Surrogate-model predictions

Crystal  Functional  Remark  Ideal work of separation [J/m^2]
Pnma GdAlO3(001) on Pnma LaCrO3(001)  ML-estimated r2SCAN+rVV10  -  3.45
P63/mmc SrCuAs(0001) on Fm-3m MgO(100)  ML-estimated r2SCAN+rVV10  -  0.36
Hf$_2$Si(001) covered by TiRe(100)  ML-estimated r2SCAN+rVV10  -  5.32
NaHF$_2$(11$\bar{2}$0) covered by NbRh$_3$(110)  ML-estimated r2SCAN+rVV10  this method failed a lab check: work of separation  0.89
TaS$_3$(10$\bar{2}$) covered by Ni$_3$Si(100)  ML-estimated r2SCAN+rVV10  -  2.41
Fddd TiSi2(010) on Pmc21 ScAlN2(010) [wurtzite (10-10)]  ML-estimated r2SCAN+rVV10  this method failed a lab check: work of separation  1.96
I41md NbAs(101) on Fm-3m AcH2(111)  ML-estimated r2SCAN+rVV10  -  2.1
La$_2$Zr$_2$O$_7$(110) covered by InAs(110)  ML-estimated r2SCAN+rVV10  -  0.55
Cu$_2$CdSiTe$_4$(001) covered by Cr$_3$C$_2$(001)  ML-estimated r2SCAN+rVV10  this method failed a lab check: work of separation  2.06
Pm-3m AuZn(110) on P4/mmm Sr2Nb5O9(001)  ML-estimated r2SCAN+rVV10  -  1.39
Fm-3m Al(100) on C2/m NbAs2(20-1)  ML-estimated r2SCAN+rVV10  -  1.9
Mg$_2$NF(001) covered by Sr(10$\bar{1}$1)  ML-estimated r2SCAN+rVV10  this method failed a lab check: work of separation  0.86
P-3m1 TiSe2(0001) on P-3m1 Li2CeP2(0001)  ML-estimated r2SCAN+rVV10  this method failed a lab check: work of separation  0.54
SrMg$_2$N$_2$(10$\bar{1}$1) covered by Ti$_5$Te$_4$(110)  ML-estimated r2SCAN+rVV10  this method failed a lab check: work of separation  1.15
P63/mmc Zr(10-10) on I41/amd CaCrO4(110)  ML-estimated r2SCAN+rVV10  this method failed a lab check: work of separation  5.67
C2/c Pd5B2(201) on P63/mmc Os(10-11)  ML-estimated r2SCAN+rVV10  -  4.36